Estimates, from a fitted model

compound | ML-estimated Vickers hardness [GPa]
EuNi<sub>3</sub> (R-3m) | 3.4
BaZn<sub>2</sub>FeAs<sub>3</sub> | 3.7
Ni0.93Fe0.07 (Fm-3m) | 1.5
Eu<sub>5</sub>Si<sub>3</sub> | 2.7
Dy<sub>3</sub>AlC<sub>2</sub> (P6<sub>3</sub>/mmc) | 5.7
Pd<sub>0.96</sub>Pt<sub>0.02</sub>Bi<sub>0.867</sub>Sb<sub>0.153</sub>Ag<sub>0.03</sub>Se<sub>0.94</sub>S<sub>0.02</sub> (P2<sub>1</sub>3) | 3.1
Hf4Zr5Sn3B2S3 | 7.1
Ti<sub>5</sub>Si<sub>1.75</sub>B<sub>1.25</sub> | 16
Ti<sub>0.3</sub>Ta<sub>0.7</sub>C | 28
BaCo<sub>4</sub> | 3.0
LiSi<sub>2</sub>Ir<sub>3</sub> | 13
Cu<sub>2</sub>CdGe<sub>0.74</sub>Sn<sub>0.26</sub>Se<sub>4</sub> | 2.3
NdMn2Sn2 | 2.8
SiGe<sub>2</sub>S<sub>4</sub> | 1.4
HfTi<sub>2</sub> | 2.8
Pt<sub>0.83</sub>W<sub>0.17</sub>C | 14